Surrogate-model predictions

Compound	Method	Remark	Work of separation [J/m2]
TbZn (100) (Pm3̄m) on Y₂Ge₂O₇ (001) (P4₃2₁2)	surrogate r2SCAN+rVV10	this method failed a lab check: work of separation	2.18
CaO (100) (Fm3̄m) on CuAlTe₂ (110) (I4̄2d)	surrogate r2SCAN+rVV10	-	0.61
Ta₅B₆ (010) (Cmmm) on Co₂Si (101) (Pnma)	surrogate r2SCAN+rVV10	-	6.12
Pd₇Se₂ (001) (P2₁/c) on ZnF₂ (100) (P4₂/mnm)	surrogate r2SCAN+rVV10	this method failed a lab check: work of separation	0.5